At the ML-r2SCAN level, a neutral vacancy on the Ca sublattice in CaPd in Cmcm (Ca-rich) shows a defect formation energy of 2.93 eV. At the ML-r2SCAN level, a neutral vacancy on the Cr sublattice in Cu3CrS4 in I-42m (Cr-rich) shows a defect formation energy of 4.18 eV. According to ML-r2SCAN, a neutral vacancy on the N sublattice in SrTi3SiN2 in P321 (N-rich) has a defect formation energy of 4.55 eV. At the ML-r2SCAN level, a neutral vacancy on the N sublattice in NaCrN2 in I-42d (N-rich) shows a defect formation energy of 1.84 eV. According to ML-r2SCAN, a neutral vacancy on the N sublattice in Sc5Ti3N8 in I4/mmm (N-rich) has a defect formation energy of 3.56 eV. According to ML-r2SCAN, a neutral vacancy on the Sc sublattice in ScIr3Sn2 in P-6m2 (Sc-rich) has a defect formation energy of 3.92 eV. At the ML-r2SCAN+rVV10 level, a neutral vacancy on the Bi sublattice in BaAg2Bi2 in P2_1/m (Bi-rich) shows a defect formation energy of 0.86 eV. At the ML-r2SCAN level, a neutral vacancy on the Pd sublattice in Mg3Al5V4Ag5Pd3 in R3 (Pd-rich) shows a defect formation energy of 2.12 eV. At the ML-r2SCAN+rVV10 level, a neutral vacancy on the Ru sublattice in Mg2MnAlAs2Ru3 in F-43m (Ru-rich) shows a defect formation energy of 0.47 eV. According to ML-r2SCAN, a neutral vacancy on the Zn sublattice in W2ZnLa3 in P2_1/m (Zn-rich) has a defect formation energy of 1.03 eV. At the ML-r2SCAN level, a neutral vacancy on the S sublattice in Be5Te3S2 in I-4m2 (S-rich) shows a defect formation energy of 5.17 eV. According to ML-r2SCAN+rVV10, a neutral vacancy on the Al sublattice in LiZn2AlS4 in Pmn2_1 (Al-rich) has a defect formation energy of 6.86 eV.